Estimates for ideal, clean interfaces

surrogate r2SCAN+rVV10 gives TaC(100) (Fm3̄m) deposited on NbAs₂(201̄) (C2/m) a work of separation of 1.44 J/m².

surrogate r2SCAN+rVV10 gives ScPt(110) (Pm3̄m) deposited on Ti₂Se(110) (Pnnm) a work of separation of 2.64 J/m².

surrogate r2SCAN+rVV10 predicts that P6/mmm NbB2(0001) on 6H SiC(0001)A (remark: this method failed a lab check: work of separation) has a work of separation of 5.16 J/m².

surrogate r2SCAN+rVV10 predicts that MoSi₂(001) (I4/mmm) deposited on CsCl(100) (Pm3̄m) (remark: this method failed a lab check: work of separation) has a work of separation of 0.49 J/m².